Values estimated by a neural network for possibly hypothetical materials:

With ML-DFT (r2SCAN), we obtain for Sr2Al2Ge2Te3Au (space group Amm2) an abs. cross section per particle volume (small sphere in water, 700–1350 nm) of 5.4 μm²/μm³. Calculations on ScRu (space group Pm-3m, #221) with ML-DFT (r2SCAN) yield an abs. cross section per particle volume (small sphere in water, 700–1350 nm) of 9 μm²/μm³. Calculations on YSc2Sn (space group Cmcm) with ML-DFT (r2SCAN) yield an abs. cross section per particle volume (small sphere in water, 700–1350 nm) of 5.6 μm²/μm³. Calculations on Ni5Cu2Zn (space group I4/mmm, #139) with ML-DFT (r2SCAN) yield an abs. cross section per particle volume (small sphere in water, 700–1350 nm) of 3.6 μm²/μm³. Calculations on CaIn2Si2 (space group I4/mmm) with ML-DFT (r2SCAN) yield an abs. cross section per particle volume (small sphere in water, 700–1350 nm) of 4.1 μm²/μm³. With ML-DFT (r2SCAN), we obtain for TiMoGe4 (space group I4/mcm, #140) an abs. cross section per particle volume (small sphere in water, 700–1350 nm) of 3.5 μm²/μm³. Calculations on La2InNi3Sn4 (space group P-4m2, #115) with ML-DFT (r2SCAN) yield an abs. cross section per particle volume (small sphere in water, 700–1350 nm) of 6.6 μm²/μm³. Calculations on Ca3Pd2Zn2 (space group Pbcm, #57) with ML-DFT (r2SCAN) yield an abs. cross section per particle volume (small sphere in water, 700–1350 nm) of 5.3 μm²/μm³. Calculations on Y2PdPtN (space group P4/mmm, #123) with ML-DFT (r2SCAN) yield an abs. cross section per particle volume (small sphere in water, 700–1350 nm) of 8.3 μm²/μm³. With ML-DFT (r2SCAN), we obtain for Pd3FeAu12 (space group P4/mmm) an abs. cross section per particle volume (small sphere in water, 700–1350 nm) of 4.5 μm²/μm³. Calculations on Cu5Ga2Al2 (space group Imma, #74) with ML-DFT (r2SCAN) yield an abs. cross section per particle volume (small sphere in water, 700–1350 nm) of 3.7 μm²/μm³. Calculations on Sr4PdBi2Sb2 (space group C2/m) with ML-r²SCAN+rVV10 yield an abs. cross section per particle volume (small sphere in water, 700–1350 nm) of 2.9 μm²/μm³.